ML estimates for possibly hypothetical materials

Formula	Space group	Case	Method	Ionization energy [eV]
LiEu(SO4)2	P-4n2	(210) surface, from the bulk band edges	ML-r2SCAN meta-GGA	7.9